# Surrogate-model predictions (not first-principles results)

amorphous Si57Y43 oxide was studied in ML-DFT-r2SCAN (remark: a learned potential made the glass), where its ΔE_form equals -3.30 eV per atom.